A fitted model's guesses for possibly hypothetical materials (not simulated directly)

[ML-DFT (r2SCAN)] amorphous Sb78Mg22 oxynitride with 39% N (remark: a learned potential made the glass): ΔEf = -1.27 eV per atom
[ML-r²SCAN+rVV10 with HSE06 band edges] RbCaF3(110) contacted by Ta2GaC(0001) (remark: this method failed a lab check): n-type SBH = 2.03 eV
[an ML model of a dielectric-dependent hybrid + spin-orbit coupling] β-Ga2O3/β-LuYO3 heterojunction on a (010) β-Al0.25In0.25Ga1.5O3 substrate (remark: this method failed a lab check): conduction-band edge of the second layer above that of the first layer = 2.27 eV
[ML-DFT (r2SCAN)] crystalline VLuC2 on amorphous HfO2 (remark: a learned potential made the glass; this method failed a lab check): effective workfunction Φ_eff = 4.16 eV